Surrogate-model predictions

{"formula": "Pna21 MgSiN2(010)/Pnma Sr2Si(001) junction", "xc": "estimated r2SCAN+rVV10", "ideal work of separation (W_sep) [J/m2]": 1.12}
{"formula": "Pm-3m NbRh3(111) on Pm-3m PrCd(111)", "xc": "estimated r2SCAN+rVV10", "ideal work of separation (W_sep) [J/m2]": 3.36}